formula	method	remark	result
Sr0.5Ca0.5TiO3/AgNbO3 heterojunction on KSbO3(001)	an ML model of a dielectric-dependent hybrid with spin–orbit coupling	this method failed a lab check	conduction band offset ΔE_c (positive if lower in Sr0.5Ca0.5TiO3) -0.7 eV
β-Al0.75Ga1.25O3/β-Al1.25In0.5Ga0.25O3 heterojunction on β-Al1.5Ga0.5O3(−201)	an ML model of a dielectric-dependent hybrid with spin–orbit coupling	this method failed a lab check	conduction band offset ΔE_c (positive if lower in β-Al0.75Ga1.25O3) -0.1 eV
Ba0.5Pb0.5TiO3/Sr0.5Ca0.5HfO3 heterojunction on PbZr0.25Ti0.75O3(001)	an ML model of a dielectric-dependent hybrid with spin–orbit coupling	this method failed a lab check	conduction band offset ΔE_c (positive if lower in Ba0.5Pb0.5TiO3) 2.6 eV
PbTiO3/NaNb0.75Sb0.25O3 heterojunction on SrHf0.25Ti0.75O3(001)	an ML model of a dielectric-dependent hybrid with spin–orbit coupling	this method failed a lab check	conduction band offset ΔE_c (positive if lower in PbTiO3) -0.1 eV
YAlO3/Sr0.5Pb0.5TiO3 heterojunction on NaSbO3(001)	an ML model of a dielectric-dependent hybrid with spin–orbit coupling	this method failed a lab check	conduction band offset ΔE_c (positive if lower in YAlO3) -3.2 eV
NaTaO3/BiAlO3 heterojunction on Ba0.5Sr0.5TiO3(001)	an ML model of a dielectric-dependent hybrid with spin–orbit coupling	this method failed a lab check	conduction band offset ΔE_c (positive if lower in NaTaO3) -0.7 eV
β-Al1.5Ga0.5O3/β-Al0.75In0.5Ga0.75O3 heterojunction on β-AlGaO3(010)	an ML model of a dielectric-dependent hybrid with spin–orbit coupling	this method failed a lab check	conduction band offset ΔE_c (positive if lower in β-Al1.5Ga0.5O3) -1.7 eV
SrSn0.25Ti0.75O3/Ba0.5Sr0.5Zr0.75Sn0.25O3 heterojunction on SrTiO3(001)	an ML model of a dielectric-dependent hybrid with spin–orbit coupling	this method failed a lab check	conduction band offset ΔE_c (positive if lower in SrSn0.25Ti0.75O3) 1.9 eV